| Crystal | Functional | Remark | Equilibrium contact angle [°] |
|---|---|---|---|
| Fe (110) on top of orthorhombic perovskite-structured LaScO3 (001) | ML-r2SCAN+rVV10 | this method failed a lab check | 111 |
| CuPd(110) on HfC(001) (rock salt structure) | ML-r2SCAN+rVV10 | this method failed a lab check | 66 |
| Ni(111) on Ta-ended Ta2B(001) (CuAl2 structure) | ML-r2SCAN+rVV10 | this method failed a lab check | 2 |
| Cd(0001) on Mo-ended MoB2(0001) (rhombohedral MoB2 structure) | ML-r2SCAN+rVV10 | this method failed a lab check | 0 |